1. glassy Ta2O5–WO3 (53.8 mol% Ta2O5, 46.2 mol% WO3): ML-r2SCAN (remark: a learned potential made the glass) static dielectric constant ε_0 16.7
2. glassy TiO2–La2O3–MgO (70.4 mol% TiO2, 11.7 mol% La2O3, 17.9 mol% MgO): ML-r2SCAN (remark: a learned potential made the glass) static dielectric constant ε_0 25.4
3. amorphous Mg38Al37Si13B12 oxide: ML-r2SCAN (remark: a learned potential made the glass) static dielectric constant ε_0 7.7
4. glassy Si0.58Mg0.42O1.42N0.11: ML-r2SCAN (remark: a learned potential made the glass) static dielectric constant ε_0 6.83
5. glassy Y2O3–GeO2–HfO2 (50.4 mol% Y2O3, 36.1 mol% GeO2, 13.5 mol% HfO2): ML-r2SCAN (remark: a learned potential made the glass) static dielectric constant ε_0 16.3
6. amorphous Si62B38 oxynitride with 22% N: ML-r2SCAN (remark: a learned potential made the glass) static dielectric constant ε_0 4.28
7. glassy Nb2O5–SiO2–GeO2 (35.1 mol% Nb2O5, 33.8 mol% SiO2, 31.1 mol% GeO2): ML-r2SCAN (remark: a learned potential made the glass) static dielectric constant ε_0 10.7
8. amorphous Zr55Hf38Ge7 oxide: ML-r2SCAN (remark: a learned potential made the glass) static dielectric constant ε_0 20.9
9. glassy SiO2–MgO–HfO2 (70 mol% SiO2, 18 mol% MgO, 12 mol% HfO2): ML-r2SCAN (remark: a learned potential made the glass) static dielectric constant ε_0 6.01
10. glassy HfO2–Sc2O3 (81 mol% HfO2, 19 mol% Sc2O3): ML-r2SCAN (remark: a learned potential made the glass) static dielectric constant ε_0 19.7
11. glassy La0.73P0.27O1.24N0.35: ML-r2SCAN (remark: a learned potential made the glass) static dielectric constant ε_0 21.7
12. glassy Al2O3–MgO–Ta2O5 (57.1 mol% Al2O3, 31.9 mol% MgO, 10.9 mol% Ta2O5): ML-r2SCAN (remark: a learned potential made the glass) static dielectric constant ε_0 10.2
13. glassy Sr21Sn10Ge30S39 (at.%): ML-r2SCAN (remark: a learned potential made the glass) static dielectric constant ε_0 20.3
14. glassy Al2O3–TeO2–Bi2O3–WO3 (24.5 mol% Al2O3, 42 mol% TeO2, 15.4 mol% Bi2O3, 18.2 mol% WO3): ML-r2SCAN (remark: a learned potential made the glass) static dielectric constant ε_0 14.9
15. glassy As30Sb18Se52 (at.%): ML-r2SCAN (remark: a learned potential made the glass) static dielectric constant ε_0 17.1
16. amorphous Al38Mg36Hf17Si9 oxide: ML-r2SCAN (remark: a learned potential made the glass) static dielectric constant ε_0 10.4
17. glassy Al11Se69S20 (at.%): ML-r2SCAN (remark: a learned potential made the glass) static dielectric constant ε_0 7.6
18. amorphous Hf38Al34Si28 oxynitride with 42% N: ML-r2SCAN (remark: a learned potential made the glass) static dielectric constant ε_0 13.5
19. glassy ZnO–SiO2–Al2O3–GeO2 (56.7 mol% ZnO, 25.6 mol% SiO2, 11.1 mol% Al2O3, 6.7 mol% GeO2): ML-r2SCAN (remark: a learned potential made the glass) static dielectric constant ε_0 9.0
20. glassy Si0.73Al0.27O0.99N0.58: ML-r2SCAN (remark: a learned potential made the glass) static dielectric constant ε_0 6.68
21. glassy HfO2–La2O3–SiO2 (74.9 mol% HfO2, 17 mol% La2O3, 8.2 mol% SiO2): ML-r2SCAN (remark: a learned potential made the glass) static dielectric constant ε_0 19.7
22. glassy Al2O3-La2O3 (molar ratio 79:21): ML-r2SCAN (remark: a learned potential made the glass) static dielectric constant ε_0 12.1
23. amorphous Al55Sc27Th18 oxide: ML-r2SCAN (remark: a learned potential made the glass) static dielectric constant ε_0 13.7
24. amorphous Ba46Sb33Ta21 oxide: ML-r2SCAN (remark: a learned potential made the glass) static dielectric constant ε_0 13.7
25. glassy Mg0.53Si0.47O1.03N0.29: ML-r2SCAN (remark: a learned potential made the glass) static dielectric constant ε_0 8.4
26. glassy ZrO2–Y2O3–HfO2–SiO2 (65.5 mol% ZrO2, 14.9 mol% Y2O3, 11.5 mol% HfO2, 8 mol% SiO2): ML-r2SCAN (remark: a learned potential made the glass) static dielectric constant ε_0 20.7
27. glassy Sb47Te53 (at.%): ML-r2SCAN (remark: a learned potential made the glass) static dielectric constant ε_0 41.8
28. amorphous Sn46Zn38Al16 oxide: ML-r2SCAN (remark: a learned potential made the glass) static dielectric constant ε_0 13.6
29. amorphous Zn47Co46Al7 oxide: ML-r2SCAN (remark: a learned potential made the glass) static dielectric constant ε_0 12.9
30. glassy HfO2–TiO2–TeO2–La2O3 (54.2 mol% HfO2, 22.9 mol% TiO2, 18.8 mol% TeO2, 4.2 mol% La2O3): ML-r2SCAN (remark: a learned potential made the glass) static dielectric constant ε_0 20.2
31. glassy SiO2–B2O3–Na2O (95.8 mol% SiO2, 2.6 mol% B2O3, 1.6 mol% Na2O): ML-r2SCAN (remark: a learned potential made the glass) static dielectric constant ε_0 3.92
32. amorphous La49Al40Ba11 oxide: ML-r2SCAN (remark: a learned potential made the glass) static dielectric constant ε_0 17.5